Machine-learning estimates, not calculations

Fm-3m Pb(111) on Fm-3m PrH2(111)
functional: ML-estimated r²SCAN+rVV10
work of separation: 1 J/m2